Machine-learning estimates for possibly hypothetical materials:

We ran ML-r²SCAN with HSE06 band edges on TiNi3 on GaSb(110) (remark: this method failed a lab check) and found that its n-type SBH is 0.27 eV.
When Pd2B on Si(110) is calculated with ML-r²SCAN with HSE06 band edges (remark: this method failed a lab check), the n-type SBH is 0.58 eV.
When a NbB contact on AlN (0001) is calculated with ML-r²SCAN with HSE06 band edges (remark: this method failed a lab check), the n-type SBH is 2.79 eV.
When Rh2P on InAlP2(110) is calculated with ML-r²SCAN with HSE06 band edges (remark: this method failed a lab check), the n-type SBH is 1.04 eV.